Values estimated by a neural network (not first-principles results):

Calculations on monoclinic ZnSbF5 (Cc, monoclinic) with ML-r²SCAN yield a mh* of 3.5 mₑ.
Calculations on GdErNi2O5 (P21) with ML-r2SCAN+U yield a mh* of 3.2 mₑ.